Estimated by a model fitted to DFT

With ML-estimated HSE06 hybrid DFT, we obtain for a Sr-for-Hf substitution complexed with a Lu-for-Hf substitution in polar orthorhombic hafnium oxide (Pca21, no. 29) (remark: shallow levels aren't counted) a (−3/−1) level relative to the valence band maximum of 1.45 eV. With estimated HSE06 hybrid DFT, we obtain for a Zr-for-Si substitution complexed with an O antisite on the N site in Si2N2O (disilicon dinitride oxide) (Cmc21, no. 36) (remark: shallow levels aren't counted) a (−3/−1) level relative to the valence band maximum of 6.03 eV. With surrogate HSE06 hybrid DFT, we obtain for a N-for-O substitution complexed with an Ag-for-In substitution in bixbyite indium oxide (remark: shallow levels aren't counted) a (0/+1) level relative to the valence band maximum of 2.34 eV. With surrogate HSE06 hybrid DFT, we obtain for Se at a substitutional site complexed with Pd at a substitutional site in diamond cubic silicon (Fd-3m, no. 227) (remark: shallow levels aren't counted) a (0/+1) level relative to the valence band maximum of 0.71 eV. Calculations on interstitial H next to interstitial Na in monoclinic ZrO2 (P21/c) with ML-estimated HSE06 hybrid DFT (remark: shallow levels aren't counted) yield a (0/+2) level relative to the valence band maximum of 3.73 eV. Calculations on the N self-interstitial complexed with a W-for-Al substitution in wurtzite aluminum nitride (P63mc, no. 186) with ML-estimated HSE06 hybrid DFT (remark: shallow levels aren't counted) yield a (−1/0) level relative to the valence band maximum of 4.49 eV. Calculations on a Co-for-C substitution complexed with a Be-for-Si substitution in 4H-silicon carbide with surrogate HSE06 hybrid DFT (remark: shallow levels aren't counted) yield a (+2/+3) level relative to the valence band maximum of 0.1 eV. With ML-HSE06 hybrid DFT, we obtain for a Ti-for-Ga substitution complexed with a S-for-N substitution in alpha-gallium nitride (remark: shallow levels aren't counted) a (+1/+2) level relative to the valence band maximum of 2.01 eV. Calculations on the Ga vacancy complexed with an Y-for-Zn substitution in InGaZnO4 (IGZO) (P2/m, no. 10) (ordered alloy) with ML-HSE06 hybrid DFT (remark: shallow levels aren't counted) yield a (−2/−1) level relative to the valence band maximum of 1.38 eV. With ML-HSE06 hybrid DFT, we obtain for a Hf-for-La substitution complexed with a Ca-for-La substitution in hexagonal lanthanum oxide (remark: shallow levels aren't counted) a (0/+1) level relative to the valence band maximum of 0.65 eV.